Task: estimate the ML-DFT-r2SCAN result for CaAg5Zn7 (Imm2, No. 44).
Answer: lightness (L*) 92.1

Q: What does ML-HSE06 + SOC give for InGaAs (87.5% In)/In0.75Al0.25As0.5P0.5, strained to GaAs (110)?
A: The predicted band gap of In0.75Al0.25As0.5P0.5 is 1.36 eV.

Q: What does ML-r2SCAN+U give for AgSnInF6 (P-31c, No. 163)?
A: The predicted volume deformation potential of the band gap aV is 4.20 eV.

Task: estimate the ML-r2SCAN+U result for Rb3Pb2PaO6 (C2/m).
Answer: predicted Eg^SOC 2.82 eV